# Learned estimates of DFT results for known or invented materials

ML-r²SCAN on a learned potential's paths run on Ni₃C (space group #182), migration of the carbon interstitial, path: the easiest finished: migration barrier = 1.20 eV
ML-r²SCAN on a learned potential's paths run on Cd₂BaO₃ (space group #71), oxygen vacancy hopping, ion charge: 2, path: the easiest finished: migration barrier = 0.79 eV
ML-r²SCAN on a learned potential's paths run on ordered GeTe₀.₅S₀.₅ (space group #162), germanium vacancy hopping, ion charge: 1, path: the easiest finished: migration barrier = 1.03 eV
ML-r²SCAN on a learned potential's paths run on Lu2Ti2O7 (space group C2/m), Lu migration by the vacancy mechanism, charge: 3, path: the easiest finished: migration barrier = 1.72 eV
ML-r²SCAN on a learned potential's paths run on AgAu (space group #221), migration of the silver interstitial, path: the easiest finished: migration barrier = 0.03 eV
ML-r²SCAN on a learned potential's paths run on Co₆Mg₂YSi₆ (space group #136), migration of the yttrium interstitial, path: the easiest finished: migration barrier = 1.46 eV
ML-r²SCAN on a learned potential's paths run on NiCaSb (space group #189), calcium vacancy hopping, path: the easiest finished: migration barrier = 1.34 eV
ML-HSE06 on a learned potential's paths run on NbAlSr₂Te₆ (space group #225), tellurium vacancy hopping, ion charge: -2, path: the easiest finished: migration barrier = 0.59 eV
ML-r²SCAN on a learned potential's paths run on Al₂Ga (space group #141), migration of the aluminum interstitial, path: the easiest finished: migration barrier = 0.15 eV
ML-r²SCAN on a learned potential's paths run on PtMn₂O₆ (space group #60), oxygen vacancy hopping, ion charge: -2, path: the easiest finished: migration barrier = 1.51 eV
ML-r²SCAN on a learned potential's paths run on Cu₂PS₄F (space group #15), copper vacancy hopping, ion charge: 2, path: the easiest finished: migration barrier = 0.64 eV
ML-r²SCAN on a learned potential's paths run on YAl3(BO3)3(OH)3 (space group Cc), O migration by the vacancy mechanism, charge: -2, path: the easiest finished: migration barrier = 1.08 eV